These calculated values have been blurred a little, so none is exact

* monoclinic HfO2 (space group P21/c), Lu on Hf's site next to N on O's site: approximate HSE06 hybrid DFT (remark: the host may rearrange around Lu_Hf–N_O(+4); the host may rearrange around Lu_Hf–N_O(+3)) ε(4+/3+) − Ev 1.06 eV